{"formula": "SrAu4Ge2", "sg": "Cmmm", "xc": "ML-r2SCAN", "remark": "probably metallic, and in good metals electrons carry most of the heat", "minimum lattice thermal conductivity [W/(m K)]": 0.44}